TaMo4Mg2CuO16 (#13); ML-HSEsol; predicted energy gap including spin-orbit interaction: 1.78 eV
Mo3Se2S4 (#187); ML-DFT-HSE06; predicted energy gap including spin-orbit interaction: 0.96 eV